Calculated results with some random noise added

baddeleyite-type hafnium oxide, defect pair of a N substitutional on O and a La substitutional on Hf; approximate HSE (remark: La_Hf–N_O(+5) may not be converged; La_Hf–N_O(+4) may not be converged; the host may rearrange around La_Hf–N_O(+4)); (4+/5+) thermodynamic transition level above the valence band edge 0.3 eV
baddeleyite (zirconia), defect pair of a Ti substitutional on Zr and a N substitutional on O; approximate HSE (remark: N_O–Ti_Zr(+5) may not be converged); (4+/5+) thermodynamic transition level below the conduction band edge 4.25 eV
cubic diamond (carbon), defect pair of a substitutional Mg atom and a substitutional B atom; approximate HSE; pairing energy for B_C (q = -1) + Mg_C (q = 0) ⇌ (B_C–Mg_C) (q = -1) (isolated defects minus complex) 1 eV
silicon carbide in P63mc, H diffusing interstitially, 4H, charge state -1; approximate r²SCAN; migration barrier in the (0 0 1) plane 2.45 eV
wurtzite AlN in P63mc, Be on Al's site next to Ti on Al's site; approximate HSE; pairing energy for Be_Al (q = -1) + Ti_Al (q = 0) ⇌ (Be_Al–Ti_Al) (q = -1) (isolated defects minus complex) 0.05 eV
β-Ga2O3 in C2/m, C on O's site next to Zn on Ga's site; approximate HSE; pairing energy for C_O (q = 0) + Zn_Ga (q = -1) ⇌ (C_O–Zn_Ga) (q = -1) (isolated defects minus complex) -0.11 eV
quartz (silica) in P3221, defect pair of H in an interstitial position and a Sn substitutional on Si; approximate HSE; pairing energy for Fermi energy at the valence band edge (isolated defects minus complex) 0.78 eV
bixbyite scandium oxide, defect pair of a vacant Sc site and a Mg substitutional on Sc; approximate HSE (remark: Mg_Sc–v_Sc(+1) can rearrange into a lower defect; the host may rearrange around Mg_Sc–v_Sc(+1)); (0/+) thermodynamic transition level above the valence band edge 0.93 eV
GeO2 in P42/mnm, Ti migration by the vacancy mechanism, rutile, on Ge's site, paired with a vacancy of Ge, charge -4; approximate r²SCAN; migration barrier along [0 0 1] 3.25 eV
HZO in Pc, defect pair of a Sc substitutional on Hf and a N substitutional on O, an ordered alloy; approximate HSE; pairing energy for N_O (q = +1) + Sc_Hf (q = -1) ⇌ (N_O–Sc_Hf) (q = 0) (isolated defects minus complex) 0.35 eV
α-alumina, defect pair of a Ti substitutional on Al and a Ca substitutional on Al; approximate HSE; pairing energy for Ca_Al (q = -1) + Ti_Al (q = +1) ⇌ (Ca_Al–Ti_Al) (q = 0) (isolated defects minus complex) 0.42 eV
IGZO in P2/m, defect pair of a W substitutional on In and a Mg substitutional on Zn, an ordered alloy; approximate HSE; pairing energy for Mg_Zn (q = 0) + W_In (q = +1) ⇌ (Mg_Zn–W_In) (q = +1) (isolated defects minus complex) 0.04 eV